# Properties predicted by machine learning (not simulated directly)

1. YScSe3 in C2/m, Zr on Sc's site: ML-r2SCAN+rVV10 with HSE06 band edges (remark: further charges may be stable) charge-state transition level (-1/0) referenced to the VBM 1.63 eV